ScMn₂YO₆ (P31m), (101̄0) slab, from the bulk band edges by ML-HSE06 => ionization energy 5.4 eV
Cs₈LiPaGeW₂S₁₄ (P1̄), (21̄0) slab by an ML model of the study of adsorption in HSE06+D4 (starting from r2SCAN+rVV10's structures) => adsorption energy of CO by HSE06+D4 -0.4 eV
Si4Sn4Te15Se (C2/m) by ML-r2SCAN+rVV10 => mean electron effective mass 0.5 m_e
Al(F) alloy at 500 K by ML-r²SCAN => free energy of segregation to grain boundaries -0.8 eV
Zn₄HfMgSc₂ (R3̄m) by ML-r²SCAN => shear modulus 49 GPa
a-LuO₁.₂₉N₀.₁₄/GaSb insulator-semiconductor interface by ML-r2SCAN with hybrid band edges (remark: a learned potential made the glass; this method failed a lab check) => electron barrier 2.0 eV
ZnBe3Te4 (P-43m), Li on Be's site by ML-HSE06 (remark: further charges may be stable) => transition level above valence band (0/-1) 0.1 eV
LaSeF(0001) [P6₃/mmc]/SrHg(110) [Pm3̄m] interface by ML-r2SCAN+rVV10 (remark: this method failed a lab check) => work of separation 1.2 J/m²
Pd₅Ga₁₅K₄ (P6/mmm) by ML-r²SCAN => shear modulus 27 GPa
Nb₂Ca₂Ba₅O₁₈ (C2/c) by ML-HSE06 => predicted band gap 4.4 eV
SrSnₓTi₁₋ₓO₃ (x = 0.25)–SrSnO₃ heterointerface, (001) orientation, at the in-plane lattice constant of SrTiO₃ by an ML model of a dielectric-dependent hybrid+SOC (remark: this method failed a lab check) => electron barrier from the first layer into the second 0.2 eV
In₂MnSe₂S₂ (Cccm) by ML-r2SCAN+rVV10 => predicted band gap 1.5 eV